Rough figures, taken from calculations and perturbed at random.

For the binding energy of the complex (positive = bound) for neutral pair from neutral constituents of a substitutional nitrogen impurity at the oxygen site next to a substitutional titanium impurity at the gallium site in beta-gallium oxide (C2/m), approximate HSE06 yields 2.05 eV.
In the approximate HSE06 description of Al on Si's site next to F on O's site in ZrSiO4 (I41/amd), the binding energy of the complex (positive = bound) for neutral pair from neutral constituents is 5.74 eV.
The binding energy of the complex (positive = bound) for neutral pair from neutral constituents obtained with approximate HSE06 for a substitutional carbon impurity at the oxygen site next to a substitutional tin impurity at the indium site in c-indium oxide is about 0.31 eV.
Within the approximate HSE06 approximation, the binding energy of the complex (positive = bound) for neutral pair from neutral constituents for an interstitial carbon atom next to an interstitial hydrogen atom in silicon-I takes the value about 2.54 eV.
Evaluating the binding energy of the complex (positive = bound) for neutral pair from neutral constituents for a substitutional iron impurity at the gallium site next to a substitutional zinc impurity at the gallium site in monoclinic gallium oxide with approximate HSE06 gives about 0.37 eV.
In this work, the binding energy of the complex (positive = bound) for neutral pair from neutral constituents for a substitutional indium impurity at the gallium site next to a substitutional lithium impurity at the gallium site in hexagonal gallium nitride at the approximate HSE06 level is about 0.18 eV.
Evaluating the binding energy of the complex (positive = bound) for neutral pair from neutral constituents for N on Ge's site next to a vacancy of Ge in diamond-cubic Ge (Fd-3m) with approximate HSE06 gives 1.65 eV.
For the binding energy of the complex (positive = bound) for neutral pair from neutral constituents of Ga on Si's site next to Mg on Si's site in alpha-quartz SiO2 (P3221) (remark: the host may rearrange around Mg_Si(0)), approximate HSE06 yields about 2.6 eV.
In the case of gold at a substitutional site next to an interstitial vanadium atom in c-silicon, the binding energy of the complex (positive = bound) for neutral pair from neutral constituents from approximate HSE06 is 2.14 eV.
The approximate HSE06 data give the binding energy of the complex (positive = bound) for neutral pair from neutral constituents for an interstitial hydrogen atom next to an interstitial hydrogen atom in calcium fluoride (Fm-3m) as about 4.38 eV.
For a substitutional magnesium impurity at the gallium site next to a substitutional zinc impurity at the gallium site in beta-gallium oxide (C2/m), we find the approximate HSE06 binding energy of the complex (positive = bound) for neutral pair from neutral constituents to be 0.93 eV.
Modelling a substitutional chlorine impurity at the carbon site next to an interstitial fluorine atom in 4H-silicon carbide (P63mc) with approximate HSE06, one finds that the binding energy of the complex (positive = bound) for neutral pair from neutral constituents is about 3.88 eV.
Here the binding energy of the complex (positive = bound) for neutral pair from neutral constituents for Al on Zn's site next to Al on Zn's site in zinc-blende ZnS (F-43m) is given by approximate HSE06 as about 0.62 eV.
The approximate HSE06 value of the binding energy of the complex (positive = bound) for neutral pair from neutral constituents for a substitutional boron impurity at the silicon site next to a substitutional carbon impurity at the nitrogen site in β-silicon nitride is about 0.93 eV.
If you need the binding energy of the complex (positive = bound) for neutral pair from neutral constituents for a substitutional fluorine impurity at the oxygen site next to a substitutional yttrium impurity at the tin site in α-tin monoxide (remark: F_O–Y_Sn(0) has rearranged away from the named sites), approximate HSE06 gives about 0.7 eV.
The binding energy of the complex (positive = bound) for neutral pair from neutral constituents that approximate HSE06 assigns to a substitutional germanium impurity at the silicon site next to a substitutional sulfur impurity at the carbon site in 4H-silicon carbide is about 0.4 eV.
Next is a substitutional molybdenum impurity at the tungsten site next to a vacancy on the sulfur sublattice in tungstenite (tungsten disulfide) (P63/mmc), where approximate HSE06 puts the binding energy of the complex (positive = bound) for neutral pair from neutral constituents at 0.3 eV.
Going by approximate HSE06, the binding energy of the complex (positive = bound) for neutral pair from neutral constituents for a strontium divacancy in tetragonal strontium titanate (I4/mcm) (remark: sensitive to the host's soft mode; the perfect host can distort, which the reference lacks; the host may rearrange around v_Sr–v_Sr(0); the host may rearrange around v_Sr(0)) should be 0.56 eV.
